Estimates, from a fitted model

Columns: ML-estimated band gap [eV]; ML-estimated optical dielectric constant; ML-estimated linear thermal expansion coefficient [10⁻⁶/K]
Sr0.9Ca0.1F2 is 10.64 2.06 20.2
Hf0.01Zr0.99O2 is 5.35 4.83 7.1
Tl$_{4}$S$_{5}$ is 1.47 8.2 21.8
SrEr$_{2}$ZnO$_{5}$ is 4.76 3.94 11.7
CsAgSe is 1.72 5.0 28.0
Ca0.03Sc0.9In0.1CuO2 is 3.71 4.88 5.7
Sn$_{4}$S$_{5}$ is 1.09 10.6 14.5
H$_{3}$EuC$_{7}$NO$_{5}$ is 2.38 3.28 18.6
CeY$_{2}$BrO$_{4}$ is 2.89 3.78 10.9
IrSi3C3 is 1.59 9.5 4.3
Cs$_{2}$AgBi$_{0.12}$Sb$_{0.88}$Br$_{6}$ is 2.14 4.98 25.9
Ba$_{3}$B$_{2}$Au$_{2}$S$_{2}$O$_{5}$ is 2.65 4.35 13.8
Pn-3m Cu1.89Zn0.11O is 2.38 6.6 1.5
Ba4SeBr6 is 4.64 3.53 28.1
NbO$_{0.89}$N$_{0.97}$Cs$_{0.03}$ is 2.07 8.8 6.4
TmPS$_{4}$ is 3.00 5.4 11.4